{"formula": "amorphous yttrium zirconium hafnium tin oxide (Y0.65Zr0.19Hf0.13Sn0.03O1.675)", "xc": "ML-r²SCAN+rVV10", "remark": "a learned potential made the glass", "E-modulus [GPa]": 123}
{"formula": "Mo-B-Al metallic glass (36 at.% B and 26 at.% Al, balance Mo)", "xc": "ML-r2SCAN meta-GGA", "remark": "a learned potential made the glass; the modulus is about 15% above a fully relaxed glass's", "E-modulus [GPa]": 222}